Y2AgAu (Fm-3m) by ML-r²SCAN → reflectance (550 nm) 35.1 %
R-3 ZnPtF6(01-12) on Pmc21 AlGaN2(010) [wurtzite (10-10)] by ML-r²SCAN+rVV10 → interface dipole 1.95 eV
Rb3Zn4F12 (Im-3m) by ML-r²SCAN → interband ε2 (2 eV) 0.160
Ba5Bi6O18 (C2/m, no. 12) by ML-r²SCAN → cohesive energy 4.44 eV/atom